{"compound": "Ti16Mn2BeV10O48", "space_group": "P1, no. 1", "method": "ML-r²SCAN+U", "heat of formation [eV atom⁻¹]": -2.97}
{"compound": "rhodium chromium boride Rh2CrB", "space_group": "Fm-3m, no. 225", "method": "ML-r²SCAN", "heat of formation [eV atom⁻¹]": -0.27}
{"compound": "Hf2InSbAs2Os4Pt", "space_group": "P4/mmm, no. 123", "method": "ML-r²SCAN", "heat of formation [eV atom⁻¹]": -0.28}
{"compound": "intermetallic CaPdSn3", "space_group": "Cmmm, no. 65", "method": "ML-r²SCAN", "heat of formation [eV atom⁻¹]": -0.51}